Estimated by a model fitted to DFT

[estimated r2SCAN+rVV10] Cu3Au(111) on LaAlO3(10−10) (rhombohedral perovskite structure) (remark: this method failed a lab check: a work of adhesion's change between two substrates): work of separation = 0.9 J/m²
[estimated r2SCAN+rVV10] Si3Ge(210) (P-4m2) [diamond structure (310)]/KLaS2(10-14) (R-3m) interface: work of separation = 0.7 J/m²
[estimated r2SCAN+rVV10] Cr5B3(101) (I4/mcm)/YGe3(010) (Cmcm) interface: work of separation = 4 J/m²
[estimated r2SCAN+rVV10] LuMg(100) (Pm-3m)/Ni3C(01-12) (R-3c) interface: work of separation = 4.5 J/m²
[estimated r2SCAN+rVV10] Co(111) (Fm-3m)/LaGa2(10-12) (P6/mmm) interface: work of separation = 2.7 J/m²
[estimated r2SCAN+rVV10] YZn(100) (Pm-3m)/NaF(100) (Fm-3m) interface (remark: this method failed a lab check: work of separation): work of separation = 0.5 J/m²
[estimated r2SCAN+rVV10] Ti2GaN(0001) (P63/mmc)/Y2C(0001) (R-3m) interface: work of separation = 3 J/m²
[estimated r2SCAN+rVV10] Ti8C5(01-12) (R-3m)/W(100) (Im-3m) interface: work of separation = 6.4 J/m²
[estimated r2SCAN+rVV10] Fm-3m Ca(100) on P21/c Ba2TiO4(001) (remark: this method failed a lab check: work of separation): work of separation = 0.9 J/m²
[estimated r2SCAN+rVV10] TaN(10-10) (P-62m)/LaMg3(110) (Fm-3m) interface: work of separation = 3.2 J/m²
[estimated r2SCAN+rVV10] I4/mmm SnF4(001) on Fm-3m NaI(100): work of separation = 0.2 J/m²
[estimated r2SCAN+rVV10] Pm-3m Ti3AlC(100) on I4/mmm Pt2Si(112): work of separation = 3.6 J/m²